Machine-learning estimates, not calculations

NdB$_3$O$_6$(10$\bar{1}$) with a rhombohedral CuAlO$_2$(01$\bar{1}$2) overlayer by estimated r2SCAN+rVV10 => interface separation energy 0.89 J/m²
Ag$_2$SO$_4$(001) with a PtCoO$_2$(0001) overlayer by estimated r2SCAN+rVV10 (remark: this method failed a lab check: work of separation) => interface separation energy 2.42 J/m²